Ba₃GeO(010) with a Co₂Si(100) overlayer was studied in ML-r²SCAN+rVV10 with HSE06 band edges (remark: this method failed a lab check), where its Schottky barrier Φ_n equals 0.7 eV. PbS(110) with a TiAl₃(101) overlayer was studied in ML-r²SCAN+rVV10 with HSE06 band edges (remark: this method failed a lab check), where its Schottky barrier Φ_n equals -0.1 eV. Within ML-r²SCAN+rVV10 with HSE06 band edges, Cu₂MgSiSe₄(110) with an Ag(111) overlayer (remark: this method failed a lab check) is found to have a Schottky barrier Φ_n of 1.0 eV. TeO₃(10-11) with a Cu(111) overlayer was studied in ML-r²SCAN+rVV10 with HSE06 band edges (remark: this method failed a lab check), where its Schottky barrier Φ_n equals -0.1 eV. Within ML-r²SCAN+rVV10 with HSE06 band edges, Pm-3m CuAu3(110) on I-42m Cu2ZnGeS4(110) (remark: this method failed a lab check) is found to have a Schottky barrier Φ_n of 0.8 eV. Within ML-r²SCAN+rVV10 with HSE06 band edges, RbCl(100) with a Hf₂Te(001) overlayer (remark: this method failed a lab check) is found to have a Schottky barrier Φ_n of 1.5 eV. CaF₂(111) with a FeAl₃Si₂(001) overlayer was studied in ML-r²SCAN+rVV10 with HSE06 band edges (remark: this method failed a lab check), where its Schottky barrier Φ_n equals 2.3 eV. HoNiSb(110) with a MoP₂(010) overlayer, coincidence cell 2 was studied in ML-r²SCAN+rVV10 with HSE06 band edges (remark: this method failed a lab check; 4f levels left out), where its Schottky barrier Φ_n equals 0.1 eV. P-31m Ta2N(10-10) on P21/c Ca3WO6(001) was studied in ML-r²SCAN+rVV10 with HSE06 band edges (remark: this method failed a lab check), where its Schottky barrier Φ_n equals 0.5 eV. Within ML-r²SCAN+rVV10 with HSE06 band edges, ScTaO₄(110) with a HfSiS(001) overlayer (remark: this method failed a lab check) is found to have a Schottky barrier Φ_n of 2.1 eV. CdTe(111)B with a NbGe₂(0001) overlayer was studied in ML-r²SCAN+rVV10 with HSE06 band edges (remark: this method failed a lab check), where its Schottky barrier Φ_n equals 0.4 eV. Within ML-r²SCAN+rVV10 with HSE06 band edges, MgMoO₄(110) with a FeRh(100) overlayer (remark: this method failed a lab check) is found to have a Schottky barrier Φ_n of 1.0 eV.